Machine-learning estimates, not calculations

We ran surrogate r2SCAN+rVV10 on antifluorite Rh2P(111) on tetragonal Co2B(101) and found that its interfacial work of separation is 3.21 J/m^2.
We ran surrogate r2SCAN+rVV10 on cubic TiW(111) [bcc (111)] on L21 Co2FeAl(110) and found that its interfacial work of separation is 3.99 J/m^2.
We ran surrogate r2SCAN+rVV10 on MoN(0001) covered by Bi(0001) (remark: this method has passed no lab check, and failed one on pairs that react) and found that its interfacial work of separation is 0.78 J/m^2.
We ran surrogate r2SCAN+rVV10 on CrB-type TaB(111) on hexagonal TaS2(0001) and found that its interfacial work of separation is 1.85 J/m^2.
When tetragonal InBi(001) on D03 Fe3Si(111) is calculated with surrogate r2SCAN+rVV10, the interfacial work of separation is 1.84 J/m^2.
When body-centered tetragonal In(110) on tetragonal Nb3Si2(110) is calculated with surrogate r2SCAN+rVV10, the interfacial work of separation is 2.62 J/m^2.
We ran surrogate r2SCAN+rVV10 on ε-TaN-type TaN(11−20) covered by Co(0001) (remark: this method has passed no lab check, and failed one on pairs that react) and found that its interfacial work of separation is 2.85 J/m^2.
We ran surrogate r2SCAN+rVV10 on tetragonal TiAl(001) on tetragonal Co2B(101) and found that its interfacial work of separation is 5.29 J/m^2.
We ran surrogate r2SCAN+rVV10 on hexagonal Pd2Si(0001) on 6H SiC(0001)B (remark: this method failed a lab check: work of separation) and found that its interfacial work of separation is 3.77 J/m^2.
We ran surrogate r2SCAN+rVV10 on Fm-3m ScB12(111) on P-31m PbSb2O6(11-20) (remark: this method failed a lab check: work of separation) and found that its interfacial work of separation is 3.36 J/m^2.
When hexagonal PtSb(10-10) on orthorhombic Ba2ZnBi2(110) is calculated with surrogate r2SCAN+rVV10 (remark: this method failed a lab check: work of separation), the interfacial work of separation is 0.85 J/m^2.
When rhombohedral KNdTe2(0001) on rhombohedral ZnTiO3(0001) is calculated with surrogate r2SCAN+rVV10, the interfacial work of separation is 0.64 J/m^2.